Surrogate-model predictions

Crystal, Theory, Remark, Work of separation [J/m^2]
CaFe2O4-type SrY2O4(100) covered by rhombohedral MgAl2Se4(0001), ML-r²SCAN+rVV10, -, 0.28
Pm-3n V3Sb(110) on Pa-3 MgTe2(110), ML-r²SCAN+rVV10, this method failed a lab check: work of separation, 3.53